* hexagonal Al3Cu2Ca (No. 191): ML-r2SCAN G 66 GPa
* orthorhombic CrV3B4 (No. 25): ML-r2SCAN G 249 GPa
* Ba3Ni4Fe2 (C2/m): ML-r2SCAN G 16 GPa
* CsLa8Cu3Au4Se20 (Pnma): ML-r2SCAN G 22 GPa
* trigonal Tc2MoV6 (No. 164): ML-r2SCAN G 86 GPa
* orthorhombic In5Zn4Zr3 (No. 47): ML-r2SCAN G 62 GPa
* cubic Be15Zn8Ta6 (No. 225): ML-r2SCAN G 124 GPa
* orthorhombic SrCs2F4 (No. 64): ML-r2SCAN+rVV10 G 13 GPa
* orthorhombic OsBiO4 (No. 63): ML-r2SCAN G 66 GPa
* Ti3Co5 (Cmmm): ML-r2SCAN G 86 GPa
* monoclinic GaBiGeO5 (No. 15): ML-r2SCAN G 55 GPa
* Mn2Au2Te (Cmcm): ML-r2SCAN+rVV10 G 21 GPa
* trigonal Ta2AgKO4 (No. 164): ML-r2SCAN G 84 GPa
* orthorhombic Mn2Te3O9 (No. 19): ML-r2SCAN G 30 GPa
* orthorhombic Na3Li3H12Ir2 (No. 62): ML-r2SCAN G 21 GPa
* triclinic C20H10CoN12 (No. 2): ML-r2SCAN+rVV10 G 7 GPa
* cubic thorium monosulfide (ThS) (No. 221): ML-r2SCAN G 60 GPa
* LaCo4B (P6/mmm): ML-r2SCAN G 63 GPa
* tetragonal Pd7HfGe2 (No. 139): ML-LDA G 68 GPa
* orthorhombic Ti5CaO11 (No. 62): ML-r2SCAN+U G 66 GPa
* HoCo2Ge2 (P42mc): ML-r2SCAN+rVV10 G 72 GPa
* triclinic GaNi2HP4O14 (No. 2): ML-r2SCAN+rVV10 G 58 GPa
* trigonal phosphorus pentoxide (P2O5) (No. 157): ML-r2SCAN+rVV10 G 42 GPa
* orthorhombic IrNiLaGe2 (No. 36): ML-r2SCAN G 58 GPa